Compound  Space group  Method  Remark  Result
Sr6Mg3GeBr6O7  I4/mmm, tetragonal  ML-DFT (r2SCAN)  -  mean lattice thermal conductivity with one isotope of each element at 300 K by the Boltzmann equation in r2SCAN 1.8 W/(m K)
NbY amorphous alloy (atomic ratio Nb:Y = 80:20)  -  ML-DFT (r2SCAN)  a learned potential made the glass  formation energy 0.2 eV/atom
single-layer ZrS3 on a Ta2Se electrode  -  ML-r2SCAN+rVV10 with HSE06 band edges  this method failed a lab check  electron barrier 0.1 eV
ZnTiO3(0001)–Ca(111) interface  -  ML-r2SCAN+rVV10  this method failed a lab check  work of separation 2.5 J/m²